Crystal & Functional & Remark & Electron Schottky barrier [eV] \\
\hline
Si(110)–TiPt8 interface, with interfacial As & ML-r2SCAN with HSE06 band edges & this method failed a lab check & 0.5 \\
PdTe on β-Ga2O3(100) & ML-r2SCAN with HSE06 band edges & this method failed a lab check & 1.1 \\
ZnO(0001)–Hf2Ga interface & ML-r2SCAN with HSE06 band edges & this method failed a lab check & -0.4 \\
diamond(111)–AuGa2 interface & ML-r2SCAN with HSE06 band edges & this method failed a lab check & 4.3 \\